Machine-learning estimates, not calculations

baddeleyite-type hafnium oxide, interstitial vanadium complexed with interstitial nitrogen; ML-estimated HSE06 (remark: shallow levels aren't counted); (0/−1) acceptor level above the valence band 3.95 eV